Machine-learning estimates for real and hypothetical materials (not first-principles results):

compound  space group  method  bulk elastic modulus [GPa]
Cs₄Pb₈Sr  I4mm  ML-r²SCAN+rVV10  14.0